Machine-learning estimates, not calculations

| crystal | space group | system | functional | remark | result |
|---|---|---|---|---|---|
| HfO2 | Pca21 | zirconium replacing a hafnium atom beside a Fe_Hf substitution | ML-predicted HSE06 | shallow levels aren't counted | location of ε(-1/-2) above the valence band edge 3.38 eV |
| monoclinic ZrO2 | - | Ba-on-Zr substitution paired with the F interstitial at nearest-neighbour distance | ML-predicted HSE06 | - | binding energy of the -1 complex 1.86 eV |